Estimates for ideal, clean interfaces

formula, method, remark, result
Ir(100) (Fm-3m)/PrHg(111) (Pm-3m), estimated r2SCAN+rVV10, -, interface separation energy 4.06 J/m2
CrB4(100) (Pnnm)/PtSi(011) (Pnma), estimated r2SCAN+rVV10, -, interface separation energy 4.08 J/m2
Rh(100) (Fm-3m)/TaB2(10-12) (P6/mmm), estimated r2SCAN+rVV10, -, interface separation energy 5.47 J/m2
TaTe4(100) (P4/mcc)/Au(110) (Fm-3m), estimated r2SCAN+rVV10, -, interface separation energy 1.02 J/m2
CaO(100) (Fm-3m)/CuAlTe2(110) (I-42d), estimated r2SCAN+rVV10, -, interface separation energy 0.61 J/m2
ScPd3(100) (Pm-3m)/BaNb2O6(001) (C2221), estimated r2SCAN+rVV10, this method failed a lab check: work of separation, interface separation energy 1.97 J/m2
TiGa3(101) (I4/mmm)/PbO(100) (Pbcm), estimated r2SCAN+rVV10, this method failed a lab check: work of separation, interface separation energy 0.47 J/m2
Gd2BiO2(101) (I4/mmm)/Rh2P(111) (Fm-3m), estimated r2SCAN+rVV10, -, interface separation energy 1.61 J/m2
HfSi(110) (Pnma)/CaMg2N2(0001) (P-3m1), estimated r2SCAN+rVV10, this method failed a lab check: work of separation, interface separation energy 1.6 J/m2
LaSe(100) (Fm-3m)/HfSiS(001) (P4/nmm), estimated r2SCAN+rVV10, -, interface separation energy 0.97 J/m2
TiC(100) (Fm-3m)/CoGa(110) (Pm-3m), estimated r2SCAN+rVV10, -, interface separation energy 2.41 J/m2
SiO2(10-10) (P3221)/NdGaO3(110) (Pnma), estimated r2SCAN+rVV10, -, interface separation energy 3.17 J/m2
Ru(0001) (P63/mmc)/LaSn3(110) (Pm-3m), estimated r2SCAN+rVV10, -, interface separation energy 3 J/m2
CsS(011) (Immm)/BaZnF4(110) (Cmc21), estimated r2SCAN+rVV10, -, interface separation energy 0.52 J/m2
Cd(0001)/LaInO3(001) stack, estimated r2SCAN+rVV10, this method failed a lab check: a work of adhesion's change between two substrates, work of interfacial separation per unit area 0.72 J/m2
Ru(0001)/MoB(110) stack, estimated r2SCAN+rVV10, "this method has passed no lab check, and failed one on pairs that react", work of interfacial separation per unit area 4.7 J/m2